Machine-learning estimates, not calculations

{"compound": "monoclinic HfO2", "system": "C on Hf's site next to In on Hf's site", "method": "ML-predicted HSE06", "binding energy (positive if they attract) (C_Hf(+1) + In_Hf(0) → C_Hf–In_Hf(+1)) [eV]": 0.96}